Surrogate-model predictions

{"formula": "Be(0001) coating on SrF2(110)", "xc": "ML-r2SCAN+rVV10", "remark": "this method failed a lab check: a work of adhesion's change between two substrates", "reversible work per unit area to separate the interface into two free surfaces [J m⁻²]": 0.31}
{"formula": "cubic TiC(100) deposited on hexagonal Sr(10-10)", "xc": "ML-r2SCAN+rVV10", "work per unit area to separate the interface into two free surfaces [J m⁻²]": 1.51}